Estimates only: a machine-learned model predicted what each named method would give, and no value below is a calculation or measurement. Some random noise has been added.

The surrogate r2SCAN+rVV10 data give the relaxed work of separation (impurity left on the energetically preferred surface) for Au(111) on Sc2O3(110) (bixbyite structure) with 13.2 atoms/nm² of Zr trapped beneath the film (remark: this method failed a lab check: a work of adhesion's change between two substrates) as 2.33 J/m^2.
In surrogate HSE06, the binding energy Eb (energy released on pairing) for neutral pair from neutral constituents associated with a Ba substitutional on N neighboring a P substitutional on Si in sinoite (disilicon dinitride oxide) is 5.1 eV.
For a complex of one vacancy and two Se on adjoining lattice sites in diamond-cubic germanium (Fd-3m, #227), the surrogate HSE06 total association energy (energy released when the vacancy and all dopants come together, all species neutral) is 4.6 eV.
Surrogate r2SCAN | Hf (hcp) on Ge(001) with the Nb interstitial at the interface (remark: an idealized interface) | segregation energy | -3.56 eV
The surrogate r2SCAN functional places the interfacial work of separation for Pt(111) bonded to LiCl(110) (rock salt structure) with 6.9 atoms/nm² of F in between (remark: not checked against measurements) at about 1.0 J/m^2.
The short answer is that the surrogate r2SCAN solute segregation energy (energy with the dopant at its preferred interface site less that with it in the semiconductor) for YGa6 on Si(001) with one Ti atom in an interstitial position at the interface (remark: an idealized interface) is -0.9 eV.
Here the E_bind for neutral pair from neutral constituents (energy cost of separating the pair) for the Ag–Ta complex (Ag_Ge–Ta_i) in diamond-cubic germanium (Fd-3m, cubic) is given by surrogate HSE06 as 1.9 eV.
The relaxed separation energy per unit area for the interface between W(110) and Pd2Si(10-11) (Fe2P structure) containing 11.7 atoms/nm² of H (remark: this method has passed no lab check, and failed one on pairs that react), according to surrogate r2SCAN+rVV10, is about 1.7 J/m^2.
In the case of a single Li interstitial bound to a single S2V defect in diamond-cubic Ge (Fd-3m) (remark: all defects neutral), the stepwise interstitial binding energy from surrogate HSE06 is 2.2 eV.
Going by surrogate r2SCAN+rVV10, the relaxed separation energy per unit area for Rh(111)/Pt-terminated PtCoO2(0001) (delafossite structure) with 8.3 atoms/nm² of P between film and substrate (remark: this method has passed no lab check, and failed one on pairs that react) should be 4.16 J/m^2.
In surrogate HSE06, the complex binding energy for neutral defects (positive if bound) associated with a defect pair of H on the N site and Mn on the Ga site in alpha-gallium mononitride is 0.50 eV.
For the Pt(111)/ZrO2(001) (baddeleyite structure) junction incorporating C impurities at 1.9e14 cm⁻² (remark: this method failed a lab check: a work of adhesion's change between two substrates), the surrogate r2SCAN+rVV10 relaxed separation work (lower of the values for leaving the impurity on the film or on the substrate) is 1.17 J/m^2.
The surrogate HSE06 functional places the neutral-interstitial binding energy for the Fe interstitial attached to a cluster of four B substituted next to a vacancy in diamond cubic silicon (Fd-3m, #227) at about 1.7 eV.
What does surrogate HSE06 give for the pairing energy (> 0 is attractive) for neutral pair from neutral constituents of a complex of zinc in an interstitial position and sulfur in an interstitial position in zinc blende Si0.5Ge0.5 (an ordered alloy)? about 1.4 eV.
The surrogate r2SCAN segregation energy (minimum dopant energy over interface sites minus its energy within the semiconductor) for interstitial Ru at the interface between TaC (rock salt) and Ge(110) (remark: an idealized interface) is -2.2 eV.
For Br on P's site next to F on P's site in zinc-blende GaP (F-43m), the association energy (positive means attraction) for neutral defects expected from surrogate HSE06 is about 1.3 eV.
